Rough figures, taken from calculations and perturbed at random.

For interstitial Ar diffusion in HfSiO4 (I41/amd, No. 141, zircon-type, q=0), we find the approximate r²SCAN upper limit on E_mig for 3D diffusion to be 2.87 eV.
Within the approximate r²SCAN approximation, the upper limit on E_mig for 3D diffusion for interstitial He diffusion in HfO2 (Pca21, No. 29, polar orthorhombic, q=0) takes the value 2.02 eV.
System: PdSe2/HfSe2 bilayer (remark: this method failed a lab check: barrier for holes); functional: approximate r²SCAN+rVV10 with HSE06 band edges; valence band offset of HfSe2 with respect to PdSe2: about -0.2 eV.
The table lists the approximate HSE (-1/0) CTL above the VBM for a substitutional Ga impurity at the P site in InP as 0.9 eV.
The approximate r²SCAN value of the energy of the highest saddle point for an impurity jump for diffusion of Co-site Au via Co vacancies in CoSi2 (Fm-3m, No. 225, fluorite-type) is about 2.0 eV.
In this work, the migration barrier within the (0 0 1) plane for interstitial Si diffusion in AlN (q=+4) (remark: r2SCAN's barrier changed by +0.40 eV from the smaller supercell to the larger, so it may not be converged in the cell's size) at the approximate r²SCAN level is about 2.90 eV.
Approximate r²SCAN puts the energy of the highest saddle point for an impurity jump for P migration by the vacancy mechanism in Ge (Fd-3m, diamond-cubic, on Ge's site, paired with a vacancy of Ge, charge -2, unpaired electrons: 1) (remark: At the lowest form or the saddle a carrier is only weakly bound, and spreads over much of the supercell) at 0.94 eV.
As for a complex of a substitutional Ti impurity at the Hf site and a substitutional Sc impurity at the Hf site in HfZrO4 (Pc, No. 7, ordered alloy phase) (remark: the host may rearrange around Sc_Hf–Ti_Hf(+1); the host may rearrange around Sc_Hf–Ti_Hf(+2)), the (+1/+2) CTL above the VBM with approximate PBE0 comes out at 0.5 eV.
What does approximate r²SCAN (VASP, unrelaxed, k points: 4) give for the segregation energy relative to the bulk of As for Si in plane 1 (site 1, with 2 Ge and 2 Si as neighbours) at a contact of amorphous Ti0.33(Si,Ge)0.67 on Si0.5Ge0.5, sample 2? -1.1 eV.
Q: What is the approximate HSE E_bind (neutral pair from neutral constituents, positive means attraction) for a complex of a Sn-site vacancy and a substitutional Na impurity at the Sn site in α-SnO (P4/nmm, No. 129)? A: about 0.4 eV.
When a Σ9(221) boundary in molybdenum with its spacious atomic site left vacant is treated with approximate HSE06 (Ansatz, on a learned potential's structure, coarse mesh), the segregation energy normalized by the number of defects is -0.38 eV.
In this work, the E_bind (neutral pair from neutral constituents, positive means attraction) for a Pt-vacancy complex in Si at the approximate HSE level is about 2.6 eV.
Based on approximate dielectric-dependent hybrid + SOC, the valence band offset of β-Al0.75In0.5Ga0.75O3 with respect to β-Al0.5Ga1.5O3 for the β-Al0.75In0.5Ga0.75O3/β-(AlxGa1−x)2O3 (x = 0.25) heterojunction, (001) orientation, at the in-plane lattice constant of β-Ga2O3 (remark: this method failed a lab check: barrier for holes) is estimated at 0.13 eV.
The approximate r²SCAN result for the metastable (+3/+4) CTL above the VBM of a complex of a substitutional N impurity at the O site and a substitutional Al impurity at the Zn site in InGaZnO4 (P2/m, No. 10, ordered alloy phase) is about -0.75 eV.
The approximate r²SCAN+rVV10 prediction for the W_sep of Rh(111)/O-terminated PdCoO2(0001) (delafossite structure) is 2.78 J/m^2.
